Estimated by a model fitted to DFT

crystal & method & remark & work of separation [J/m^2] \\
\hline
CoGa(110)/VP(10-10) & estimated r2SCAN+rVV10 & - & 2.84 \\
CaCl₂(100)/RbCl(100) & estimated r2SCAN+rVV10 & - & 0.16 \\
Pb(001) on top of TiSi-ended Ti₅Si₃(10−11) & estimated r2SCAN+rVV10 & this method has passed no lab check, and failed one on pairs that react & 1.69 \\
PtTe(0001)/InS(101) & estimated r2SCAN+rVV10 & this method failed a lab check: work of separation & 0.44 \\
Y₅Ge₃(10-10)/ErNiSb(110) & estimated r2SCAN+rVV10 & this method failed a lab check: work of separation & 2.29 \\
FePt(100)/NaTlO₂(10-14) & estimated r2SCAN+rVV10 & this method failed a lab check: work of separation & 2.82 \\
MnPt(101)/TbHg(100) & estimated r2SCAN+rVV10 & - & 3.26 \\
P63/mmc TaS2(0001) on P6/mmm ScB2(11-20) & estimated r2SCAN+rVV10 & - & 1.7 \\
PtS(101)/Ba₂MgWO₆(100) & estimated r2SCAN+rVV10 & - & 0.9 \\
ThN(100)/NdSe₂(100) & estimated r2SCAN+rVV10 & this method failed a lab check: work of separation & 1.51 \\
P-4m2 AlInAs2(100) [zincblende (110)] on R-3m BaTiF6(01-12) & estimated r2SCAN+rVV10 & - & 0.62 \\
Ni₃Si(100)/CrB₄(100) & estimated r2SCAN+rVV10 & - & 5.62 \\
Pm-3m Pd3Sn(100) on Cmcm Sr3Sn2O7(100) & estimated r2SCAN+rVV10 & this method failed a lab check: work of separation & 1.06 \\
K₂S₃(100)/MgWO₄(110) & estimated r2SCAN+rVV10 & - & 0.56 \\
LiGa(111)/RuAl(111) & estimated r2SCAN+rVV10 & - & 3.75 \\
Sn(110)/Tl(0001) & estimated r2SCAN+rVV10 & - & 1.03 \\